Estimates for ideal, clean interfaces

Crystal & Functional & Remark & Result \\
\hline
PdHg(101) [P4/mmm] with a Ti$_2$N(110) [P4$_2$/mnm] overlayer & ML-estimated r2SCAN+rVV10 & - & work of separation (WoS) 3.3 J m-2 \\
SrN$_6$(011) [Fddd] with an YPt$_3$(100) [Pm$\bar{3}$m] overlayer & ML-estimated r2SCAN+rVV10 & this method failed a lab check: work of separation & work of separation (WoS) 0.7 J m-2 \\
CuBSe$_2$(101) [I$\bar{4}$2d] with a GaP(100) [F$\bar{4}$3m] overlayer & ML-estimated r2SCAN+rVV10 & - & work of separation (WoS) 1.2 J m-2 \\
MnPd(101) [P4/mmm] with a Be(0001) [P6$_3$/mmc] overlayer & ML-estimated r2SCAN+rVV10 & - & work of separation (WoS) 3.2 J m-2 \\
Nb$_5$Te$_4$(110) [I4/m] with a ZrTe(10$\bar{1}$0) [P$\bar{6}$m2] overlayer & ML-estimated r2SCAN+rVV10 & - & work of separation (WoS) 0.5 J m-2 \\
R-3m PtCoO2(01-12) on Fm-3m Pd(100) & ML-estimated r2SCAN+rVV10 & - & work of separation (WoS) 2.4 J m-2 \\
Cu$_2$CdGeTe$_4$(110) [I$\bar{4}$2m] with a Ta$_2$C(01$\bar{1}$1) [P$\bar{3}$m1] overlayer & ML-estimated r2SCAN+rVV10 & this method failed a lab check: work of separation & work of separation (WoS) 2 J m-2 \\
HfMo$_2$(110) [Fd$\bar{3}$m] with a Zr$_5$Te$_4$(100) [I4/m] overlayer & ML-estimated r2SCAN+rVV10 & - & work of separation (WoS) 2.1 J m-2 \\
HfSe$_3$(001) [P2$_1$/m] with a LaRh$_2$(110) [Fd$\bar{3}$m] overlayer & ML-estimated r2SCAN+rVV10 & this method failed a lab check: work of separation & work of separation (WoS) 2 J m-2 \\
MgBe$_2$N$_2$(0001) [P$\bar{3}$m1] with a CaNb$_2$O$_4$(010) [Pbcm] overlayer & ML-estimated r2SCAN+rVV10 & - & work of separation (WoS) 0.6 J m-2 \\
TiB(001) [Pnma] with a Co$_2$FeAl(100) [Fm$\bar{3}$m] overlayer & ML-estimated r2SCAN+rVV10 & - & work of separation (WoS) 4.6 J m-2 \\
FeAs$_2$(010) [Pnnm] with a Zr$_3$GeO$_8$(101) [I$\bar{4}$2m] overlayer & ML-estimated r2SCAN+rVV10 & - & work of separation (WoS) 0.7 J m-2 \\
TiPtGe(110) [F$\bar{4}$3m] with a Ge(110) [Fd$\bar{3}$m] overlayer & ML-estimated r2SCAN+rVV10 & - & work of separation (WoS) 3 J m-2 \\
CuZn(110)/C40-structured TaSi$_2$(0001) interface & ML-estimated r2SCAN+rVV10 & this method has passed no lab check, and failed one on pairs that react & interfacial cleavage energy 3.1 J m-2 \\
KI(110) [Fm$\bar{3}$m] with a Co$_2$Si(100) [Pnma] overlayer & ML-estimated r2SCAN+rVV10 & this method failed a lab check: work of separation & work of separation (WoS) 0.9 J m-2 \\
C2/c Cu6Sn5(110) on Pnma Sr2Sn(001) & ML-estimated r2SCAN+rVV10 & this method failed a lab check: work of separation & work of separation (WoS) 1.3 J m-2 \\
TmAu(100) [Pm$\bar{3}$m] with a PdTe(10$\bar{1}$0) [P6$_3$/mmc] overlayer & ML-estimated r2SCAN+rVV10 & - & work of separation (WoS) 2.7 J m-2 \\
Pmmn RuB2(100) on P-3m1 ZrTe2(0001) & ML-estimated r2SCAN+rVV10 & - & work of separation (WoS) 0.9 J m-2 \\
Bi$_2$Se$_3$(0001) [R$\bar{3}$m] with an IrSi(011) [Pnma] overlayer & ML-estimated r2SCAN+rVV10 & this method failed a lab check: work of separation & work of separation (WoS) 0.6 J m-2 \\
CsCl(100) [Pm$\bar{3}$m] with a RbDyO$_2$(0001) [R$\bar{3}$m] overlayer & ML-estimated r2SCAN+rVV10 & - & work of separation (WoS) 0.3 J m-2 \\
R-3c Ni3C(10-14) on P42/mnm SnO2(100) & ML-estimated r2SCAN+rVV10 & this method failed a lab check: work of separation & work of separation (WoS) 1.9 J m-2 \\
Ir$_2$P(111) [Fm$\bar{3}$m] with a MgAu(111) [Pm$\bar{3}$m] overlayer & ML-estimated r2SCAN+rVV10 & - & work of separation (WoS) 2.5 J m-2 \\
BP(111)B [F$\bar{4}$3m] with a MoSi$_2$(101) [I4/mmm] overlayer & ML-estimated r2SCAN+rVV10 & this method failed a lab check: work of separation & work of separation (WoS) 2.3 J m-2 \\
Pd$_2$Si(0001) [P$\bar{6}$2m] with a Ti(0001) [P6$_3$/mmc] overlayer & ML-estimated r2SCAN+rVV10 & - & work of separation (WoS) 4.2 J m-2 \\
P-3m1 TiSe2(0001) on P63/mmc NbSe2(0001) & ML-estimated r2SCAN+rVV10 & - & work of separation (WoS) 0.4 J m-2 \\
PrMg(100) [Pm$\bar{3}$m] with an YGe(010) [Cmcm] overlayer & ML-estimated r2SCAN+rVV10 & - & work of separation (WoS) 1.8 J m-2 \\
TiN(001)/cubic perovskite-structured KMgF$_3$(110) interface & ML-estimated r2SCAN+rVV10 & this method failed a lab check: a work of adhesion's change between two substrates & interfacial cleavage energy 0.7 J m-2 \\
R-3m HgIn(01-12) on Pm-3m NbO(100) & ML-estimated r2SCAN+rVV10 & - & work of separation (WoS) 2.3 J m-2 \\
CuAl(001) [C2/m] with a TiAl(110) [P4/mmm] overlayer & ML-estimated r2SCAN+rVV10 & - & work of separation (WoS) 3.5 J m-2 \\
Fe$_2$B(101) [I4/mcm] with an Ag(100) [Fm$\bar{3}$m] overlayer & ML-estimated r2SCAN+rVV10 & - & work of separation (WoS) 2.2 J m-2 \\
ScVO$_4$(110) [I4$_1$/amd] with a Ti(10$\bar{1}$0) [P6$_3$/mmc] overlayer & ML-estimated r2SCAN+rVV10 & this method failed a lab check: work of separation & work of separation (WoS) 4 J m-2 \\
CuAu(101)/cubic perovskite-structured KTaO$_3$(110) interface & ML-estimated r2SCAN+rVV10 & this method failed a lab check: a work of adhesion's change between two substrates & interfacial cleavage energy 0.7 J m-2 \\